Estimated by a model fitted to DFT

| compound | space group | case | theory | result |
|---|---|---|---|---|
| monoclinic HfO2 | P21/c | Fe on Hf's site next to Sc on Hf's site | ML-HSE06 | energy lowering upon pairing, Fe_Hf(-2) + Sc_Hf(-1) → Fe_Hf–Sc_Hf(-3) -0.36 eV |
| hexagonal La2O3 | - | C atom occupying a La site next to O in place of one La atom | ML-estimated HSE06 | binding energy for all-neutral constituents 3.44 eV |
| wurtzite AlN | - | nearest-neighbour pair of As substituting for N and an extra Ni atom between lattice sites | ML-predicted HSE06 | binding energy (attraction positive) for As_N(+1) + Ni_i(+2) → As_N–Ni_i(+3) -0.33 eV |
| tetragonal SrTiO3 | - | complex of Cl at an interstitial site and Y at a site normally held by Ti at nearest-neighbour separation | ML-HSE06 | binding energy of the neutral pair 1.55 eV |
| Hf0.5Zr0.5O2 in hafnia's polar orthorhombic form, with Hf and Zr in alternate (001) planes | - | Hf on O's site next to a vacancy of Zr | ML-predicted HSE06 | association energy for Hf_O(+4) + v_Zr(-4) → Hf_O–v_Zr(0) 5.41 eV |
| bixbyite In2O3 | - | complex of hafnium on the indium site and a Na_In substitution | ML-HSE06 | binding energy of the complex formed via Hf_In(+1) + Na_In(-1) → Hf_In–Na_In(0) 0.69 eV |
| rutile SnO2 | P42/mnm | interstitial Co next to interstitial Ni | ML-HSE06 | E_B (neutral) 0.34 eV |
| wurtzite GaN | P63mc | interstitial F atom adjacent to an extra Cu atom between lattice sites | surrogate HSE06 | energy gain upon Cu_i(+1) + F_i(-1) → Cu_i–F_i(0) 0.92 eV |
| bixbyite Y2O3 | - | H interstitial defect adjacent to a vanadium interstitial defect | ML-HSE | pair binding energy (H_i′ + vanadium_i^•• ⇌ (H_i–vanadium_i)^•, positive = bound) 1.19 eV |
| rhombohedral LaAlO3 | - | Be_La-V_La complex | ML-predicted HSE06 | binding energy of the complex formed via Be_La(-1) + v_La(-3) → Be_La–v_La(-4) -0.07 eV |
| cubic ZnSe | - | Y on Zn's site next to interstitial Cu | surrogate HSE06 | charge-neutral pair binding energy 0.9 eV |
| diamond cubic Si | Fd-3m | platinum at a silicon site next to a chlorine atom at an interstitial site | surrogate HSE06 | energy released by the reaction Pt_Si(0) + Cl_i(+1) → Pt_Si–Cl_i(+1) 0.96 eV |
| bulk 2H-MoS2 | - | nearest-neighbour configuration of one N atom in place of a host S atom and Ag at a site normally held by Mo | ML-predicted HSE06 | binding energy of the complex formed via Ag_Mo(-1) + N_S(-1) → Ag_Mo–N_S(-2) -0.02 eV |
| sapphire (Al2O3) | - | Li occupying one Al site immediately neighbouring an extra Ni atom between lattice sites | ML-HSE06 | energy gain upon Li_Al(-2) + Ni_i(0) → Li_Al–Ni_i(-2) 0.51 eV |
| germanium | - | Zn on the Ge site beside Ba in place of one Ge atom | ML-estimated HSE06 | binding energy (positive if they attract) (Fermi level at the conduction band's bottom) 0.47 eV |
| c-BAs | - | nearest-neighbour configuration of a single Cu atom replacing B and a vacancy left by a missing B atom | estimated HSE06 | binding energy (attraction positive) for Cu_B(-2) + v_B(-1) → Cu_B–v_B(-3) 0.06 eV |